Read every value below as a machine-learned estimate of what the stated method would give, not as a calculation or measurement. Some random noise has been added.

The binding energy of the added interstitial that ML-HSE06 assigns to the complex formed when an extra palladium atom between lattice sites joins a vacancy decorated with two P on adjacent substitutional sites in diamond-cubic germanium (remark: all defects neutral) is about 3.53 eV.
The ML-HSE06 value of the binding energy (neutral pair from neutral constituents, positive = bound) for the Ca_Si-Vac_Si complex in quartz (silica) (P3221, no. 154) is about 3.3 eV.
When an interface holding carbon at a coverage of 0.85 ML between Ni(111) and Y2O3(110) (remark: not checked against measurements) is treated with ML-r²SCAN, the work of adhesion (energy per area to part the interface into relaxed surfaces, leaving the impurity where the energy is lower) is 1.22 J m⁻².
The entry for CuAu(101) on MoB(112) with 7.8 atoms/nm² of boron between them (remark: not checked against measurements) records the ML-r²SCAN relaxed work of separation (impurity left on the energetically preferred surface) as 2.23 J m⁻².
Note that the ML-HSE06 complex binding energy for neutral pair from neutral constituents (positive if bound) for the (Re_Si–V_Si) defect complex in zinc blende Si₀.₅Ge₀.₅ (long-range-ordered alloy) is about 0.6 eV.
Within ML-HSE06, the binding energy (positive if they attract) (between neutral defects) for a fluorine substitutional next to a gold substitutional in diamond-cubic Ge (Fd-3m) comes to about 1.6 eV.
Density functional theory with ML-r²SCAN puts the segregation energy (negative when the best interface site is more stable than a site inside the semiconductor) for an extra sodium atom between lattice sites at the interface of Si(110) with an overlayer of IrO2 (remark: an idealized interface) at about -2.4 eV.
Q: What is the ML-r²SCAN film-substrate work of separation (including relaxation, with the impurity remaining on the surface where it is more stable) for Cu3Au(111) bonded to VB(101) with boron impurities at 3.0e14 cm⁻² in between (remark: not checked against measurements)? A: about 3.1 J m⁻².
The predicted segregation energy (dopant energy at the best interface site minus that inside the semiconductor) for an interstitial silver atom at the interface between LaSi2 and Ge(001) (remark: an idealized interface), using ML-r²SCAN, is -2.31 eV.
If ML-r²SCAN is used for Cr(110) on VSi-terminated V3Si(001) with 1.1e15 nitrogen atoms per square centimetre where the two meet (remark: not checked against measurements), the resulting relaxed work of separation (impurity left on the energetically preferred surface) is 3.3 J m⁻².
